Machine-learning estimates, not calculations

L12 ThRh₃(100) deposited on tetragonal SnO(001) / ML-predicted r2SCAN+rVV10 (remark: this method failed a lab check: work of separation) / work of separation (WoS): 2.36 J m⁻²
hexagonal NbSe₂(0001) deposited on CsCl-type HoHg(111) / ML-predicted r2SCAN+rVV10 / work of separation (WoS): 2.27 J m⁻²